These calculated values have been blurred a little, so none is exact

Compound	Symmetry	System	Theory	Remark	Result
α-Al2O3	-	Ga_Al-V_O pair	approximate HSE06	-	energy released by the reaction Ga_Al(-1) + v_O(0) → Ga_Al–v_O(-1) 1.67 eV
diamond cubic Si	Fd-3m	1NN complex of Au occupying one Si site with one P atom in place of a host Si atom	approximate HSE06	-	binding energy (positive if they attract) (Au_Si(0) + P_Si(+1) → Au_Si–P_Si(+1)) 0.55 eV
α-GaN	-	Al_Ga substitutional defect and the Be-on-Ga substitution side by side	approximate HSE06	-	binding energy (positive if they attract) (Al_Ga(0) + Be_Ga(0) → Al_Ga–Be_Ga(0)) 0.11 eV
beta-Ga2O3	-	C_O-F_O complex	approximate HSE06	the host may rearrange around C_O–F_O(+3); the host may rearrange around C_O(+2)	charge-conserving binding energy for C_O(+2) + F_O(+1) → C_O–F_O(+3) -0.42 eV
monoclinic HfO2	P21/c	scandium substituting for hafnium paired with substitutional silicon on the hafnium sublattice	approximate HSE06	the host may rearrange around Sc_Hf(+1)	complex binding energy, Sc_Hf(+1) + Si_Hf(+1) → Sc_Hf–Si_Hf(+2) 0.36 eV
monoclinic ZrO2	-	nearest-neighbour configuration of one Y atom in place of a host Zr atom and Y substituting for Zr	approximate HSE06	the host may rearrange around Y_Zr–Y_Zr(+2); the host may rearrange around Y_Zr(+1)	binding energy (Fermi level at the host's own trapped hole's level) 1.19 eV